Predictions of a model fitted to DFT for possibly hypothetical materials.

Task: estimate the ML-r2SCAN+rVV10 with HSE06 band edges result for the In self-interstitial in lithium indium telluride (I-42d) (in the growth that favours it most) (remark: further charges may be stable).
Answer: formation energy with the Fermi level at midgap 1.5 eV

Task: estimate the ML-DFT-r2SCAN result for a neutral Si-site vacancy in Pd<sub>13</sub>Si<sub>2</sub> (P-1) (Si-rich).
Answer: defect formation enthalpy ΔH<sub>f</sub> 3.4 eV

Q: What does ML-r2SCAN+rVV10 give for a Sb(0001) contact to 1L MoSSe (S side down)?
A: The unrelaxed work of separation W<sub>sep</sub> is 0.3 J/m^2.

Task: estimate the ML-r2SCAN+U result for KFe<sub>3</sub>(MoO<sub>4</sub>)<sub>2</sub>(OH)<sub>6</sub> (R-3m).
Answer: incompressibility 52 GPa

Q: What does ML-r2SCAN+rVV10 give for amorphous B34Si34N32 at 2.459 g/cm³ (remark: a learned potential made the glass)?
A: The modulus of elasticity in tension is 173 GPa.

Task: estimate the ML-r2SCAN+U result for Ba<sub>3</sub>FeInO<sub>6</sub> (R-3c).
Answer: hole effective mass m<sub>h</sub>* 7 m_0

Q: What does ML-r2SCAN+rVV10 give for Fm-3m ThN(100) on P-3m1 La2O2Se(01-11) (remark: this method failed a lab check)?
A: The ideal work of separation is 1.0 J/m^2.

Q: What does ML-r2SCAN+rVV10 give for amorphous Si<sub>0.54</sub>Mg<sub>0.3</sub>B<sub>0.16</sub>O<sub>1.24</sub>N<sub>0.25</sub> (remark: a learned potential made the glass)?
A: The modulus of elasticity in tension is 95 GPa.

Q: What does ML-HSE06 with spin–orbit coupling give for AlAs0.5Sb0.5/ZnS0.375Te0.625 on GaSb(001) (remark: this method failed a lab check)?
A: The conduction band discontinuity ΔE<sub>c</sub> (positive if higher in the second layer) is -0.1 eV.

Q: What does ML-DFT-HSE06 give for PuBe5Cu3Br8F12 (P-1)?
A: The estimated band-gap energy is 1.7 eV.

Q: What does ML-DFT-r2SCAN give for Ag<sub>2</sub>UAs<sub>2</sub>S (Cmc2<sub>1</sub>)?
A: The enthalpy of formation is -0.5 eV per atom.

Task: estimate the ML-r2SCAN+rVV10 with HSE06 band edges result for a NaF(100) (Fm-3m)/V<sub>2</sub>O<sub>5</sub>(001) (P2<sub>1</sub>/m) junction.
Answer: valence band discontinuity ΔE<sub>v</sub> (positive if higher in the film) 0.9 eV

Q: What does ML-DFT-r2SCAN give for YAuS<sub>2</sub> (C2/c)?
A: The ion-clamped dielectric constant (r²SCAN) is 6.5.

Task: estimate the ML-r2SCAN+rVV10 result for a (10-10)-oriented surface of CsTiWSi<sub>2</sub>N<sub>5</sub> (P3).
Answer: γ<sub>surf</sub> 1.3 J/m^2

Task: estimate the ML-DFT-r2SCAN result for Ti₆TcGa₆ (R-3m, no. 166).
Answer: plasma frequency 2.2 eV

Q: What does ML-DFT-HSE06 give for Ca<sub>3</sub>Fe<sub>2</sub>TiO<sub>8</sub> (P2<sub>1</sub>)?
A: The estimated band-gap energy is 3.5 eV.